Neural-network predictions for possibly hypothetical materials (not calculations)

Ru2IrIn3 (#123)
functional: ML-r²SCAN
stiffness matrix element C33: 279 GPa

Ba3Bi2O5Br2 (#139)
functional: ML-r²SCAN
stiffness matrix element C33: 48 GPa

Gd2MgNi4Ga3 (#115)
functional: ML-r²SCAN
stiffness matrix element C33: 134 GPa

MnFeSc2O6 (#8)
functional: ML-r2SCAN+U and HSE06
stiffness matrix element C33: 265 GPa

SnVO4 (Pmn21)
functional: ML-r2SCAN+U
stiffness matrix element C33: 334 GPa

KSbS2 (#15)
functional: ML-r2SCAN+rVV10
stiffness matrix element C33: 52 GPa

Ti5VAl6 (Immm)
functional: ML-r²SCAN
stiffness matrix element C33: 198 GPa

PdMo3 (#123)
functional: ML-r²SCAN
stiffness matrix element C33: 414 GPa

C16H18Cs2N4O12Sn2 (#2)
functional: ML-r2SCAN+rVV10
stiffness matrix element C33: 33 GPa

Ir5Au2Si (#139)
functional: ML-r²SCAN
stiffness matrix element C33: 342 GPa

Sr3Co4Bi3P3Rh8 (#123)
functional: ML-r²SCAN
stiffness matrix element C33: 138 GPa

C10H14Br2ClN (#2)
functional: ML-r2SCAN+rVV10
stiffness matrix element C33: 21 GPa

Li2CoSn5 (#5)
functional: ML-r²SCAN
stiffness matrix element C33: 87 GPa

La7Sr2 (#162)
functional: ML-r²SCAN
stiffness matrix element C33: 39 GPa

Gd2ZnCdO5 (P212121)
functional: ML-r²SCAN
stiffness matrix element C33: 192 GPa

Y3Sc3Mn2Cu10Ir6 (#21)
functional: ML-r²SCAN
stiffness matrix element C33: 218 GPa